Machine-learning estimates, not calculations

{"compound": "TaN-ended TaN(10−11) (tungsten carbide type)/Pt(111) interface", "method": "estimated r²SCAN+rVV10", "remark": "this method has passed no lab check, and failed one on pairs that react", "interface separation energy [J m-2]": 3.7}
{"compound": "VTc(111) (Pm-3m) grown on CuAl2(110) (I4/mcm)", "method": "estimated r²SCAN+rVV10", "work of separation per unit area [J m-2]": 4.5}
{"compound": "Cd(10-10) (P6_3/mmc) grown on BaI2(001) (Pnma)", "method": "estimated r²SCAN+rVV10", "remark": "this method failed a lab check: work of separation", "work of separation per unit area [J m-2]": 0.4}
{"compound": "NbB2(0001) (P6/mmm) grown on SrBr2(100) (P4/n)", "method": "estimated r²SCAN+rVV10", "remark": "this method failed a lab check: work of separation", "work of separation per unit area [J m-2]": 0.8}
{"compound": "P42/mnm TaO2(110) on I4/mcm Fe2B(001)", "method": "estimated r²SCAN+rVV10", "work of separation per unit area [J m-2]": 2.4}
{"compound": "PrHg(100) (Pm-3m) grown on YRh2(100) (Fd-3m)", "method": "estimated r²SCAN+rVV10", "work of separation per unit area [J m-2]": 3.6}
{"compound": "La2O2Se(0001) (P-3m1) grown on CaCrO4(100) (I4_1/amd)", "method": "estimated r²SCAN+rVV10", "work of separation per unit area [J m-2]": 0.9}
{"compound": "X2 oxyorthosilicate-structured Y2SiO5(001)/Sc(0001) interface", "method": "estimated r²SCAN+rVV10", "remark": "this method failed a lab check: a work of adhesion's change between two substrates", "interface separation energy [J m-2]": 1.6}
{"compound": "Pm-3m HfIr3(100) on P-62m TaN(11-20)", "method": "estimated r²SCAN+rVV10", "work of separation per unit area [J m-2]": 3.8}
{"compound": "Hf(10-11) (P6_3/mmc) grown on Pd(100) (Fm-3m)", "method": "estimated r²SCAN+rVV10", "work of separation per unit area [J m-2]": 5.6}
{"compound": "Au(111) (Fm-3m) grown on CaCO3(0001) (R-3c)", "method": "estimated r²SCAN+rVV10", "remark": "this method failed a lab check: work of separation", "work of separation per unit area [J m-2]": 0.5}
{"compound": "LiO(10-10) (P6_3/mmc) grown on KErS2(10-14) (R-3m)", "method": "estimated r²SCAN+rVV10", "work of separation per unit area [J m-2]": 0.7}